# Output of a DFT surrogate for possibly hypothetical materials

With an ML model of the study of adsorption in HSE06 (starting from r²SCAN's structures), we obtain for the MoPd7 (114) surface (space group I4/mmm) a ΔE_ads(OH) at the HSE06 level of -0.67 eV.

Calculations on the Mg2TiO4 (001) surface (space group Pbam) with ML-DFT (r2SCAN) yield a r²SCAN adsorption energy of OOH of 4.15 eV.